| Compound | Symmetry | System | Theory | Remark | Result |
|---|---|---|---|---|---|
| zinc metagermanate (ZnGeO3) | Pca21 | (120)-oriented surface | ML-r2SCAN | - | ionization potential 7.23 eV |
| Ba2F2O2 | P-3m1 | - | ML-r2SCAN+rVV10 | - | electron effective mass 0.97 m_e |
| In0.25Al0.5Ga0.25As0.625Sb0.375/AlP heterostructure (substrate: AlAs0.375Sb0.625(110)) | - | - | ML-HSE06 with spin–orbit coupling | this method failed a lab check | hole barrier from the first layer into the second 0.70 eV |
| Ga4S29Se50Si17 glass | - | - | ML-r2SCAN+D3 | a learned potential made the glass | predicted gap without tail states 1.93 eV |
| barium aluminum borate difluoride (BaAl(BO3)F2) | P63/m | aluminum vacancy (V_Al) | ML-r2SCAN with HSE06 band edges | further charges may be stable | transition level above valence band (+1/0) 1.31 eV |
| PdSe2Br6 | P-1 | - | ML-r2SCAN+rVV10 | - | hole mass 2.34 m_e |
| Cs2Ge2Hg3S8 | P-1 | - | ML-r2SCAN+rVV10 | - | formation energy -0.66 eV/atom |
| cubic MgO(100)/orthorhombic LaBO3(011), coincidence cell 2 | - | - | ML-r2SCAN+rVV10 | this method failed a lab check | work of separation 0.69 J/m² |
| CeHfGa2Te2 | C2/m | - | ML-optB86b-vdW | - | predicted band gap 0.00 eV |
| Au12Ba2Si7 | P-3 | - | ML-r2SCAN | - | bulk modulus 100 GPa |
| MgS3Zn2 | Cc | sulfur self-interstitial (S_i) | ML-r2SCAN+rVV10 with HSE06 band edges | further charges may be stable | transition level above valence band (+1/0) 0.58 eV |
| FeRe | P4/nmm | - | ML-r2SCAN | - | formation energy 0.11 eV/atom |
| monoclinic As2Se3(010)/cubic SrHfO3(110) heterointerface, coincidence cell 4 | - | - | ML-r2SCAN+rVV10 with HSE06 band edges | - | valence offset (film less substrate) 1.62 eV |
| Sb2As2O5S | P-1 | - | ML-r2SCAN+D4 | - | static dielectric constant 12.4 |
| MoPtRuV | Pmmm | - | ML-r2SCAN | - | resistivity at 300 K 14.0 μΩ cm |
| Ac2HfO5 | Cmcm | - | ML-r2SCAN0 | - | electronic permittivity 3.29 |